Properties predicted by machine learning for known or invented materials (not calculations).

ML-r²SCAN run on Ru3Bi/amorphous Al2O3 interface (remark: a learned potential made the glass; this method failed a lab check) finished: EWF = 4.30 eV